Crystal & Theory & Remark & Formation energy E_f [eV per atom] \\
\hline
a-Si–Se–I (12 at.% Si, 17 at.% Se and 71 at.% I) & ML-r²SCAN+rVV10 & a learned potential made the glass & -0.13 \\
a-Ta–C–N–H (8 at.% Ta, 52 at.% C, 10 at.% N and 30 at.% H, density 2.918 g/cm³) & ML-r²SCAN+rVV10 & a learned potential made the glass & 0.21 \\
a-Sn0.62Al0.17La0.15Ga0.06Ox & ML-r²SCAN+rVV10 & a learned potential made the glass & -2.28 \\
amorphous In85Nb9Sb6 oxide & ML-r²SCAN+rVV10 & a learned potential made the glass & -1.90 \\
a-Al0.51Ti0.25Hf0.24Ox & ML-r²SCAN+rVV10 & a learned potential made the glass & -3.38 \\
a-Ga0.52Sn0.28B0.2Ox & ML-r²SCAN+rVV10 & a learned potential made the glass & -2.00 \\
a-As–Te–Se (50 at.% As, 35 at.% Te and 15 at.% Se) & ML-r²SCAN+rVV10 & a learned potential made the glass & 0.09 \\
a-Sn–Se (11 at.% Sn and 89 at.% Se) & ML-r²SCAN+rVV10 & a learned potential made the glass & -0.02 \\
a-La0.74Hf0.26Ox & ML-r²SCAN+rVV10 & a learned potential made the glass & -3.73 \\
amorphous Al71Si15Mg14 oxide & ML-r²SCAN+rVV10 & a learned potential made the glass & -3.15 \\
amorphous Si44Mg36Co20 oxide & ML-r²SCAN+rVV10 & a learned potential made the glass & -2.79 \\
a-Hf-Sc-Si-O-N (cation ratio Hf:Sc:Si = 57:31:12, N/(N+O) = 0.5) & ML-r²SCAN+rVV10 & a learned potential made the glass & -2.64 \\
amorphous Si77Na23 oxynitride with 31% N & ML-r²SCAN+rVV10 & a learned potential made the glass & -2.25 \\
a-Ge–Sb–Te–Se (12 at.% Ge, 28 at.% Sb, 19 at.% Te and 41 at.% Se) & ML-r²SCAN+rVV10 & a learned potential made the glass & -0.12 \\
a-Sn-Si-O-N (cation ratio Sn:Si = 87:13, N/(N+O) = 0.16) & ML-r²SCAN+rVV10 & a learned potential made the glass & -1.70 \\
a-ZnSiInOx (Zn:Si:In = 76:17:7) & ML-r²SCAN+rVV10 & a learned potential made the glass & -1.90 \\
a-GeSnOx (Ge:Sn = 60:40) & ML-r²SCAN+rVV10 & a learned potential made the glass & -1.67 \\
a-B–C–N (44 at.% B, 47 at.% C and 9 at.% N, density 1.739 g/cm³) & ML-r²SCAN+rVV10 & a learned potential made the glass & 0.22 \\
a-Ge–Sb–Se (31 at.% Ge, 11 at.% Sb and 58 at.% Se) & ML-r²SCAN+rVV10 & a learned potential made the glass & -0.17 \\
amorphous Zr92Y8 oxide & ML-r²SCAN+rVV10 & a learned potential made the glass & -3.69 \\
amorphous H26B37C17N20 at 2.307 g/cm³ & ML-r²SCAN+rVV10 & a learned potential made the glass & -0.22 \\
amorphous B39Si34Zr27 oxide & ML-r²SCAN+rVV10 & a learned potential made the glass & -2.97 \\
amorphous Mo60Ti40 & ML-DFT (r2SCAN) & a learned potential made the glass & 0.16 \\
a-SnTeTiOx (Sn:Te:Ti = 66:21:13) & ML-r²SCAN+rVV10 & a learned potential made the glass & -1.83 \\
a-Zn0.41Ti0.37Ga0.22Ox & ML-r²SCAN+rVV10 & a learned potential made the glass & -2.44 \\
amorphous Se93Zr7 oxide & ML-r²SCAN+rVV10 & a learned potential made the glass & -1.21 \\
amorphous Si55Sr36P9 oxide & ML-r²SCAN+rVV10 & a learned potential made the glass & -3.10 \\
a-Ge–Te–S (4 at.% Ge, 43 at.% Te and 53 at.% S) & ML-r²SCAN+rVV10 & a learned potential made the glass & 0.11 \\
amorphous Ti74H26 oxide & ML-r²SCAN+rVV10 & a learned potential made the glass & -3.00 \\
amorphous tantalum-nitrogen (75 at.% Ta and 25 at.% N, density 2.514 g/cm³) & ML-r²SCAN+rVV10 & a learned potential made the glass & -0.34 \\
a-As–Sb–Se (18 at.% As, 44 at.% Sb and 38 at.% Se) & ML-r²SCAN+rVV10 & a learned potential made the glass & -0.05 \\
a-Cr–Ni–W–Ti (73 at.% Cr, 16 at.% Ni, 6 at.% W and 5 at.% Ti) & ML-DFT (r2SCAN) & a learned potential made the glass & 0.37 \\